Source of all values: a machine-learned model estimating the named method's output, not calculations or measurements. Some random noise has been added.

The estimated HSE06 defect-pair binding energy (all species neutral, positive for attraction) for the vanadium-on-Hf substitution adjacent to the Re_Hf substitutional defect in monoclinic HfO2 is 3.9 eV.
Using estimated r2SCAN, we find that the impurity-modified work of separation for the Mo(110)/B-ended TiB2(0001) (aluminium diboride structure) boundary decorated with S at 2/3 monolayer coverage (remark: not checked against measurements) is 0.5 J/m².
We report the estimated r2SCAN+rVV10 separation energy per unit area (after relaxation, impurity kept on the side that minimizes the energy) for the TiN(001)/rhenium diboride-type ReB2(11-20) junction incorporating 6.2 atoms/nm² of O (remark: this method has passed no lab check, and failed one on pairs that react) as about 1.9 J/m2.
Within the estimated r2SCAN+rVV10 approximation, the relaxed separation energy per unit area for ZrSiO4(101) (zircon structure) coated with Au(001), with S at an areal density of 11.3 nm^-2 at the boundary (remark: this method failed a lab check: a work of adhesion's change between two substrates) takes the value 0.60 J/m².
For an interstitial N atom at the interface of ZrSi2 on Ge(110) (remark: an idealized interface), the dopant segregation energy (best interface site relative to the semiconductor interior, negative if the interface is preferred) at the estimated r2SCAN level of theory is -3.4 eV.
In estimated HSE06, the neutral complex binding energy associated with SiGe, ordered as zinc blende (the real alloy is random) with Na at a site normally held by Ge sitting right next to W substituting for Ge is 0.94 eV.
Based on estimated r2SCAN, the segregation energy (dopant energy at the best interface site minus that inside the semiconductor) for the amorphous Lu0.8Ti0.2O1.6/Si(001) interface with the Fe interstitial (remark: an idealized interface; a learned potential made the glass) is estimated at 0.1 eV.
The estimated r2SCAN value of the best-site segregation energy for an interface between Y and Si(111) containing Mo at an interstitial site (remark: an idealized interface) is -1.3 eV.
In this work, the binding energy for a complex of Nb on the Ge sublattice and Nb occupying one Si site at nearest-neighbour separation in SiGe, ordered as zinc blende (the real alloy is random) (remark: all defects neutral) at the estimated HSE06 level is 0.8 eV.
For the nearest-neighbour configuration of the Sc_i defect and an extra Na atom between lattice sites in silicon, we find the estimated HSE06 association energy (energy released on pairing, with all species neutral) to be about 0.96 eV.
Entry for Ge substituting for Si at an interface site in the Nb3Sn (relaxed from COD 1523423)/Si(001) stack (remark: an idealized interface): estimated r2SCAN interfacial dopant segregation energy = 0.1 eV.
If estimated HSE06 is used for monolayer MoTe2 containing a single C adatom and a single W adatom as nearest neighbours, the resulting neutral-pair binding energy is about -0.3 eV.
Estimated r2SCAN+rVV10 film-substrate work of separation (including relaxation, with the impurity remaining on the surface where it is more stable) for a film of TiN(001) on OsO2(110) (rutile structure) with 7.5 atoms of Cl per square nanometre at the interface (remark: this method has passed no lab check, and failed one on pairs that react): 1.39 J/m².
The short answer is that the estimated HSE06 total vacancy-dopant binding energy for a vacancy decorated with one Te and one Be on adjacent substitutional sites in silicon (remark: all defects neutral) is 4.7 eV.
If you need the pair binding energy (energy of the isolated neutral defects minus that of the neutral pair) for interstitial Hf adjacent to H at an interstitial site in silicon, estimated HSE06 gives about 1.61 eV.
When the first-neighbour pair formed by N occupying one Te site and the O_i defect in zinc-blende ZnTe is treated with estimated HSE06, the binding energy (cost of moving the two defects far apart, all species neutral) is 0.9 eV.
With estimated HSE06, the binding energy (drop in energy from two distant neutral defects to one neutral pair) for S substituting for O and Sb at a site normally held by Zr side by side in ZrO2 is about 0.9 eV.
